Crystal  Symmetry  Case  Method  Remark  Result
LaY2Sc3Nb18O36  I41md  -  ML-r²SCAN  -  bulk modulus B0 185 GPa
AlAs0.9375Sb0.0625/AlAs0.875P0.125 on GaAs(001)  -  -  ML-HSE06 + spin-orbit coupling  this method failed a lab check  Ec(second layer) - Ec(first layer) -0.04 eV
tetragonal Pt₂Ti₂Y  No. 139  -  ML-r²SCAN  -  ρ(300 K) 28.4 μΩ cm
ScGaO3  R-3  (10-14) surface, from the bulk band edges  ML-HSE06  -  IP 8.42 eV
tetragonal CdRhMn₂  No. 129  -  ML-r²SCAN, quasi-harmonic to first order  -  average linear CTE at room temperature (r2SCAN) 14.3 ppm/K
HfS₂(0001) (P-3m1) covered by RbSmSe₂(11-20) (R-3m)  -  -  ML-r²SCAN+rVV10 with HSE06 band edges  4f levels left out  Ev(film) - Ev(substrate) 1.33 eV
LiBaMgAlSiN4  P42  -  ML-r²SCAN+rVV10  -  bulk modulus B0 127 GPa
tetragonal SbPd₆Cu  No. 123  -  ML-r²SCAN  -  estimated band gap 0.00 eV